ML-DFT (r2SCAN) gives a neutral ruthenium vacancy defect in cubic GdCuRu5Au7 (F-43m) a vacancy-induced change in total magnetic moment of 0.550 μB.